amorphous Mg35Si28Fe26Ti11 oxide by ML-r²SCAN+rVV10 (remark: a learned potential made the glass) -> ρ 3.44 g cm⁻³
a-Al0.96Y0.04O0.249N0.834 by ML-r²SCAN+rVV10 (remark: a learned potential made the glass) -> ρ 3.20 g cm⁻³